# Machine-learning estimates (not first-principles results)

Task: estimate the ML-r2SCAN+rVV10 result for In$_2$Hf$_4$Nb$_3$ (Amm2).
Answer: bulk modulus K 131 GPa